# Approximate values from a learned model for materials that may not exist

- two-layer MnBi<sub>2</sub>Te<sub>4</sub>: ML-r2SCAN+rVV10 (remark: this method failed a lab check) separation energy per unit area 0.30 J/m^2